Neural-network predictions for materials that may not exist (not calculations).

YTi$_{3}$N$_{4}$ (Cmmm, no. 65) was studied in ML-r2SCAN, quasi-harmonic to first order, where its mean linear thermal expansion coefficient at 300 K from r2SCAN equals 8.5 ×10⁻⁶ K⁻¹.

Within ML-DFT (r2SCAN), the NaCuSe$_{2}$ (011) surface (Cccm, no. 66) is found to have an electron work function of 5.17 eV.

Within ML-r2SCAN+rVV10, Li3Zn4NbS8 (P-4) (remark: without LO-TO splitting) is found to have a maximum zone-center phonon frequency (no LO-TO splitting) of 430 cm^-1.

Within ML-r2SCAN+rVV10 with HSE06 band edges, P4132 Ta3Al2C(100) on P-3m1 CaMg2As2(0001) (remark: this method failed a lab check) is found to have an electron barrier height of 0.67 eV.

Y$_{2}$ZrVO$_{6}$ (P2$_{1}$/c, no. 14) was studied in ML-r2SCAN+U (remark: without LO-TO splitting), where its maximum zone-center phonon frequency (no LO-TO splitting) equals 660 cm^-1.

the junction between Cd$_{0.25}$Mg$_{0.75}$Se$_{0.6875}$Te$_{0.3125}$ and Hg$_{x}$Cd$_{1-x}$Te (x = 0.125) on GaSb(110) was studied in ML-HSE06+SOC (remark: this method failed a lab check), where its band offset CBM(Hg$_{0.125}$Cd$_{0.875}$Te) − CBM(Cd$_{0.25}$Mg$_{0.75}$Se$_{0.6875}$Te$_{0.3125}$) equals -0.21 eV.

Al–La–Si–Hf–O–N glass (19.6 at.% Al, 11 at.% La, 5.3 at.% Si, 4.9 at.% Hf, 44.3 at.% O and 14.8 at.% N) was studied in ML-r2SCAN with HSE06's shift (remark: a learned potential made the glass; this method failed a lab check), where its predicted optical gap E$_{opt}$ from Tauc extrapolation equals 4.43 eV.

Within ML-r2SCAN+rVV10, Si–Ge–Sr–O–N glass (22.1 at.% Si, 8.4 at.% Ge, 7.6 at.% Sr, 48.2 at.% O and 13.6 at.% N) (remark: a learned potential made the glass) is found to have a formation energy of -2.36 eV atom⁻¹.